Crystal, Functional, Remark, Result
"a-Te-Ge-Se-Sb (34 at.% Ge, 21 at.% Se and 7 at.% Sb, balance Te)", ML-DFT-HSE06, a learned potential made the glass, estimated gap without tail states 1.43 eV
"amorphous aluminum magnesium silicon titanium oxide (Mg/(Al+Mg+Si+Ti) = 0.15, Si/(Al+Mg+Si+Ti) = 0.13, Ti/(Al+Mg+Si+Ti) = 0.1)", ML-DFT-r2SCAN, a learned potential made the glass, estimated band gap E_g including band-tail states 3.29 eV
amorphous Al61Sb23Mg13Ti3 oxide, ML-DFT-HSE06, a learned potential made the glass, estimated band gap E_g including band-tail states 4.40 eV
amorphous Al67Si33 oxynitride with 13% N, ML-DFT-r2SCAN, a learned potential made the glass, estimated band gap E_g including band-tail states 3.65 eV